AlRh15O24 (P-62m) by ML-r²SCAN+U → ΔHf -1.05 eV/atom
Ba9CrAgAs4Se5 (C2/c) by ML-r²SCAN+D4 → ΔHf -1.69 eV/atom